Estimates, from a fitted model

Table. ML-estimated atomic volume [Å³].
Ag2Ga3Cl2F6 16.43
La0.9Pr0.1Ga2 23.8
Cs2MoF6 (P-3m1) 19.46
Ba2Er0.9Yb0.1Cu3O6.85 (Pmmm) 13.29
Mg4Fe3O9 10.28
Gd4Se2S3O7 16.59
ScH2ClO2 12.97
TmRhSb 20.4
Ce2Eu3Ag9As7 21.8
ErReSi 18.03
CdAgBr3 (Pnma) 27.0
Mg2CrHgO6 13.07
YAgGe2O6 13.62
GdAg5 19.56
NdFe2Si2 16.00
CsTaC3N3 20.3